Surrogate-model predictions

We ran ML-estimated HSE on the germanium–titanium complex (Ge_W–Ti_W) in tungstenite (tungsten disulphide) in P63/mmc (remark: shallow levels aren't counted) and found that its (−1/−2) level's depth below the conduction band minimum is 0.92 eV.
When Al on Hf's site next to W on Hf's site in HfZrO4 in Pc (an ordered alloy) is calculated with ML-estimated HSE, the Eb for Al_Hf′ + W_Hf•• → (Al_Hf–W_Hf)• (energy cost of separating the pair) is 0.68 eV.
We ran ML-predicted HSE on the manganese–silicon complex (Mn_Zn–Si_O) in wurtzite zinc(II) oxide and found that its Eb for Mn_Zn• + Si_O× → (Mn_Zn–Si_O)• (energy cost of separating the pair) is 1.14 eV.
When the nitrogen–lithium complex (N_C–Li_i) in 4H-silicon carbide in P63mc is calculated with ML-estimated HSE, the Eb for n-type limit, EF = Ec (energy cost of separating the pair) is 1.18 eV.
We ran estimated HSE on As on Zn's site next to Be on In's site in InGaZnO4 in P2/m (an ordered alloy) and found that its Eb for As_Zn••• + Be_In′ → (As_Zn–Be_In)•• (energy cost of separating the pair) is 1.2 eV.
We ran ML-predicted HSE on interstitial Cr next to interstitial Cu in diamond-cubic Ge in Fd-3m (remark: shallow levels aren't counted) and found that its (+2/+1) level relative to the valence band maximum is 0.31 eV.
We ran ML-HSE on Ga on Al's site next to Zn on Al's site in theta-Al2O3 in C2/m and found that its Eb for Ga_Al× + Zn_Al′ → (Ga_Al–Zn_Al)′ (energy cost of separating the pair) is -0.01 eV.
When the indium–palladium complex (In_Si–Pd_Si) in silicon-I is calculated with surrogate HSE (remark: shallow levels aren't counted), the (0/−1) level relative to the valence band maximum is 0.76 eV.
We ran ML-estimated HSE on a vacancy of Al next to a vacancy of Al in rhombohedral LaAlO3 in R-3c (remark: shallow levels aren't counted) and found that its (−2/−3) level's depth below the conduction band minimum is 3.87 eV.
We ran ML-HSE on O on N's site next to interstitial Li in h-BN in P63/mmc (remark: shallow levels aren't counted) and found that its (+2/+1) level relative to the valence band maximum is 2.46 eV.
We ran ML-estimated HSE on the carbon–zinc complex (C_N–Zn_Al) in wurtzite aluminum nitride in P63mc (remark: shallow levels aren't counted) and found that its (+3/+2) level relative to the valence band maximum is 0.95 eV.
We ran ML-predicted HSE on the arsenic–titanium complex (As_Ga–Ti_Ga) in CuAu-type In0.5Ga0.5As (an ordered alloy) (remark: shallow levels aren't counted) and found that its (+2/+1) level's depth below the conduction band minimum is 0.38 eV.